Estimates, from a fitted model

# ML-estimated energy gap [electron volts]; ML-estimated formation enthalpy [eV/at.]; ML-estimated compression modulus [GPa]
Y3InCoS7: 1.4 -1.70 66
DyAl<sub>0.6</sub>S<sub>2.4</sub>: 2.8 -1.96 72
AgIn<sub>5</sub>S<sub>0.4</sub>Se<sub>7.6</sub> (space group P-42m, tetragonal): 1.1 -0.58 34
Li0.97Ag0.03FeIrS4: 0.62 -0.70 69
FeBr<sub>2.4</sub>I<sub>0.6</sub>O<sub>9</sub>: 2.5 -0.31 36
BaNiOS: 1.0 -1.79 54
Na<sub>0.22</sub>Cs<sub>0.78</sub>AsSe<sub>2</sub> (space group Cc, monoclinic): 1.8 -0.69 14
Cs0.18Tl0.82AuCl4: 2.3 -0.72 13
La<sub>0.4</sub>Ge<sub>1.6</sub>TeS<sub>2</sub>: 1.8 -0.71 30
ordered SrS<sub>0.8</sub>Se<sub>0.2</sub>: 4.0 -2.44 53
K<sub>1.7</sub>Na<sub>0.3</sub>TiAg<sub>2</sub>S<sub>4</sub>: 2.1 -1.07 29
Ca2MoRuO6: 0.43 -2.38 180
RbHo<sub>0.4</sub>Gd<sub>0.6</sub>O<sub>2</sub> (space group R-3m, rhombohedral): 4.9 -2.99 80
Tl6ZnS4: 1.5 -0.43 23
LaMn<sub>0.3</sub>Fe<sub>0.7</sub>AsO: 0.36 -2.03 80
Ca<sub>0.05</sub>Sr<sub>0.95</sub>TiN<sub>2</sub>: 1.6 -1.52 120
FeHS<sub>4</sub>Sr<sub>3</sub> (space group Pnma, orthorhombic): 1.8 -1.69 48
Ga<sub>5</sub>KSe<sub>6</sub>: 2.2 -0.92 28
La2Ta2S7I2: 1.6 -1.58 40
Al0.91Ga0.09N: 5.7 -1.56 210
H<sub>3</sub>C<sub>4.9</sub>Li<sub>0.1</sub>Se<sub>2</sub>N<sub>4</sub>: 2.9 0.29 10
CsZr<sub>0.18</sub>W<sub>1.82</sub>O<sub>6</sub>: 3.4 -2.36 73
Lu<sub>0.67</sub>La<sub>0.33</sub>VO<sub>4</sub>: 3.5 -3.14 120
Bi<sub>4</sub>Ge<sub>0.54</sub>Si<sub>2.46</sub>O<sub>12</sub>: 4.3 -2.11 71